Q: What does ML-r²SCAN0 give for In4Sr3O9 (Imm2)?
A: The electronic permittivity is 3.6.

Q: What does ML-DFT-HSE06 give for Tl2TeS4 (I4/m)?
A: The electronic permittivity is 9.